Estimated by a model fitted to DFT

Q: What does ML-r²SCAN+rVV10 give for Fm-3m Rh(100) on I4/mcm TiSb2(112)?
A: The interface separation energy is 3.66 J m-2.

Task: estimate the ML-r²SCAN+rVV10 result for TbMg(110) on InGaSb2(100) [zincblende (110)] (remark: this method failed a lab check: work of separation).
Answer: interface separation energy 1.74 J m-2